Estimates, from a fitted model

For each compound: ML-estimated formation enthalpy [eV per atom]; ML-estimated volume per atom V₀ [Å³]; ML-estimated thermal conductivity [W/(m K)]
Rb<sub>2</sub>CaO<sub>2</sub>: -2.0 21.0 1.87
iron thioaluminate: -1.2 19.05 2.80
In<sub>3</sub>AsO<sub>3</sub>: -1.4 17.40 3.30
NiO<sub>4</sub>: -0.38 11.57 9.9
AgMn2: 0.04 15.84 35.7
Cu<sub>5</sub>Ge<sub>3</sub> (P6<sub>3</sub>/mcm): -0.02 13.69 41.8
CSb<sub>3</sub>N<sub>4</sub>I<sub>7</sub>: 0.14 31.8 0.95
Yb<sub>2</sub>Ni: -0.24 25.4 4.00